Estimates, from a fitted model

# ML-estimated highest Raman-active frequency [cm⁻¹]; ML-estimated Debye temperature θ_D [K]; ML-estimated formation enthalpy [eV/atom]; ML-estimated thermal conductivity [W m⁻¹ K⁻¹]; ML-estimated shear modulus [GPa]
LiK3O2: 393, 321, -1.5, 2.16, 14.9
cubic RbGeF$_3$ (Pm$\bar{3}$m, No. 221): 483, 203, -2.6, 1.33, 10.2
MoSO$_4$: 1062, 300, -1.6, 3.18, 19.1
Al$_2$FeS$_4$: 510, 366, -1.2, 2.80, 29.7
K3VSe4: 374, 159, -1.1, 0.87, 6.7
ClIn2N3: 936, 333, -0.18, 8.4, 44.5
KAg$_{0.12}$Cu$_{2.88}$S$_2$: 313, 251, -0.60, 0.71, 19.4
Pb$_{0.9}$Ru$_{0.1}$Cl$_2$: 267, 154, -1.2, 0.51, 10.4
RbIn$_6$ReO$_{13}$: 832, 369, -1.8, 2.30, 54
orthorhombic C$_3$N (Cmmm, No. 65): 2051, 517, 0.19, 40.3, 35.6
Ba$_2$CoNb$_2$WO$_{11}$: 906, 387, -2.8, 1.61, 58
CaIr$_{0.41}$Sn$_{0.59}$O$_3$: 707, 450, -2.3, 3.50, 64
Ge$_{0.79}$Sn$_{0.21}$: 278, 307, 0.02, 8.0, 40.0
SrZr(GeO$_3$)$_3$: 911, 430, -2.6, 2.20, 42.6
Ba2CuS3O9: 1145, 297, -2.0, 1.87, 21.0
Mg$_{0.6}$Ba$_{0.4}$Sm$_2$S$_4$: 364, 280, -2.2, 1.11, 34.5